ML estimates for known or invented materials (not simulated directly):

Calculations on β-Al1.5In0.25Ga0.25O3/β-Al1.25In0.5Ga0.25O3 on β-Al0.75Ga1.25O3(010) with an ML model of a dielectric-dependent hybrid+SOC (remark: this method failed a lab check) yield a CBO (β-Al1.25In0.5Ga0.25O3 relative to β-Al1.5In0.25Ga0.25O3) of -0.64 eV.
Calculations on the SrHfO3/CaHfO3 heterojunction on SrTiO3(001) with an ML model of a dielectric-dependent hybrid+SOC (remark: this method failed a lab check) yield a CBO (CaHfO3 relative to SrHfO3) of 0.44 eV.
With an ML model of a dielectric-dependent hybrid+SOC, we obtain for the NaNbO3/Bi0.5La0.5GaO3 heterojunction on BiAl0.25Sc0.75O3(001) (remark: this method failed a lab check) a CBO (La0.5Bi0.5GaO3 relative to NaNbO3) of 1.31 eV.
Calculations on the AgSbO3/CaHfO3 heterojunction on Ba0.5Sr0.5TiO3(001) with an ML model of a dielectric-dependent hybrid+SOC (remark: this method failed a lab check) yield a CBO (CaHfO3 relative to AgSbO3) of 3.95 eV.
Calculations on the PbGeO3/CaTi0.25Zr0.75O3 heterojunction on LaScO3(001) with an ML model of a dielectric-dependent hybrid+SOC (remark: this method failed a lab check) yield a CBO (CaZr0.75Ti0.25O3 relative to PbGeO3) of 2.85 eV.
Calculations on β-Al0.25Ga1.75O3/β-Al0.25In0.5Ga1.25O3 on β-Ga2O3(001) with an ML model of a dielectric-dependent hybrid+SOC (remark: this method failed a lab check) yield a CBO (β-Al0.25In0.5Ga1.25O3 relative to β-Al0.25Ga1.75O3) of -0.39 eV.
With an ML model of a dielectric-dependent hybrid+SOC, we obtain for the PbSn0.5Zr0.5O3/LaScO3 heterojunction on GdScO3(001) (remark: this method failed a lab check) a CBO (LaScO3 relative to PbZr0.5Sn0.5O3) of 2.35 eV.
Calculations on β-In0.5Ga1.5O3/β-Al0.25Ga1.75O3 on β-Ga2O3(010) with an ML model of a dielectric-dependent hybrid+SOC (remark: this method failed a lab check) yield a CBO (β-Al0.25Ga1.75O3 relative to β-In0.5Ga1.5O3) of 0.75 eV.
With an ML model of a dielectric-dependent hybrid+SOC, we obtain for Sr0.5Pb0.5Sn0.75Ti0.25O3/Ba0.5Pb0.5TiO3 on BiSc0.25Lu0.75O3(001) (remark: this method failed a lab check) a CBO (Ba0.5Pb0.5TiO3 relative to Sr0.5Pb0.5Sn0.75Ti0.25O3) of -1.19 eV.
With an ML model of a dielectric-dependent hybrid+SOC, we obtain for the SrSn0.75Zr0.25O3/YScO3 heterojunction on GdScO3(001) (remark: this method failed a lab check) a CBO (YScO3 relative to SrZr0.25Sn0.75O3) of 1.88 eV.
With an ML model of a dielectric-dependent hybrid+SOC, we obtain for the PbTi0.25Zr0.75O3/PbSnO3 heterojunction on SrTiO3(001) (remark: this method failed a lab check) a CBO (PbSnO3 relative to PbZr0.75Ti0.25O3) of -0.33 eV.
With an ML model of a dielectric-dependent hybrid+SOC, we obtain for the KNb0.5Ta0.5O3/Pb0.5Ba0.5TiO3 heterojunction on BaHf0.25Ti0.75O3(001) (remark: this method failed a lab check) a CBO (Ba0.5Pb0.5TiO3 relative to KTa0.5Nb0.5O3) of 0.10 eV.
With an ML model of a dielectric-dependent hybrid+SOC, we obtain for the β-Ga1.25Al0.75O3/β-Al0.25In0.25Ga1.5O3 heterojunction on β-Al0.5In0.25Ga1.25O3(010) (remark: this method failed a lab check) a CBO (β-Al0.25In0.25Ga1.5O3 relative to β-Al0.75Ga1.25O3) of -0.75 eV.
With an ML model of a dielectric-dependent hybrid+SOC, we obtain for the LaGaO3/Bi0.5La0.5ScO3 heterojunction on Sr0.5Pb0.5Zr0.5Ti0.5O3(001) (remark: this method failed a lab check) a CBO (La0.5Bi0.5ScO3 relative to LaGaO3) of -0.82 eV.
Calculations on the β-Ga0.75Al1.25O3/β-Ga1.75In0.25O3 heterojunction on β-Ga2O3(−201) with an ML model of a dielectric-dependent hybrid+SOC (remark: this method failed a lab check) yield a CBO (β-In0.25Ga1.75O3 relative to β-Al1.25Ga0.75O3) of -1.08 eV.
Calculations on the LaSc0.5Ga0.5O3/SrSnO3 heterojunction on LSAT(001) with an ML model of a dielectric-dependent hybrid+SOC (remark: this method failed a lab check) yield a CBO (SrSnO3 relative to LaGa0.5Sc0.5O3) of -2.66 eV.
With an ML model of a dielectric-dependent hybrid+SOC, we obtain for the β-Ga0.75Al1.25O3/β-Al0.25In0.25Ga1.5O3 heterojunction on β-Al0.75In0.5Ga0.75O3(−201) (remark: this method failed a lab check) a CBO (β-Al0.25In0.25Ga1.5O3 relative to β-Al1.25Ga0.75O3) of -0.82 eV.
Calculations on Sr0.5Ca0.5SnO3/SrTiO3 on LSAT(001) with an ML model of a dielectric-dependent hybrid+SOC (remark: this method failed a lab check) yield a CBO (SrTiO3 relative to Sr0.5Ca0.5SnO3) of -0.62 eV.
Calculations on the SrTi0.5Hf0.5O3/AgSb0.25Nb0.75O3 heterojunction on SrHf0.25Ge0.75O3(001) with an ML model of a dielectric-dependent hybrid+SOC (remark: this method failed a lab check) yield a CBO (AgNb0.75Sb0.25O3 relative to SrHf0.5Ti0.5O3) of -1.49 eV.
With an ML model of a dielectric-dependent hybrid+SOC, we obtain for the La0.5Bi0.5Al0.75Sc0.25O3/SrTiO3 heterojunction on SrTiO3(001) (remark: this method failed a lab check) a CBO (SrTiO3 relative to La0.5Bi0.5Al0.75Sc0.25O3) of -0.84 eV.
With an ML model of a dielectric-dependent hybrid+SOC, we obtain for the LaScO3/YLuO3 heterojunction on SrTiO3(001) (remark: this method failed a lab check) a CBO (YLuO3 relative to LaScO3) of 0.51 eV.
Calculations on the Sr0.5Pb0.5Zr0.25Ge0.75O3/NaSbO3 heterojunction on K0.5Ag0.5Ta0.75Sb0.25O3(001) with an ML model of a dielectric-dependent hybrid+SOC (remark: this method failed a lab check) yield a CBO (NaSbO3 relative to Sr0.5Pb0.5Zr0.25Ge0.75O3) of -2.09 eV.
Calculations on the Ca0.5Sr0.5SnO3/PbHfO3 heterojunction on AgTa0.75Nb0.25O3(001) with an ML model of a dielectric-dependent hybrid+SOC (remark: this method failed a lab check) yield a CBO (PbHfO3 relative to Sr0.5Ca0.5SnO3) of -0.09 eV.
Calculations on the β-Ga1.75In0.25O3/β-AlGa0.5In0.5O3 heterojunction on β-Al0.75In0.25GaO3(−201) with an ML model of a dielectric-dependent hybrid+SOC (remark: this method failed a lab check) yield a CBO (β-AlIn0.5Ga0.5O3 relative to β-In0.25Ga1.75O3) of 0.34 eV.